Estimates from a network trained on simulations for known or invented materials:

ML-r2SCAN+U gives YCo7Sb12 (space group R-3c) an intensity reflection coefficient at 633 nm of 53.4 %. ML-r2SCAN gives Co$_2$NiSn$_5$Ir$_2$ (space group Imm2) an intensity reflection coefficient at 633 nm of 51.1 %.